Hf2Ir4Pd2B has an ML-estimated hardness of 4.29 GPa.
Figure 3. Structure of Li3Zn7, whose ML-estimated indentation hardness is 240 HV.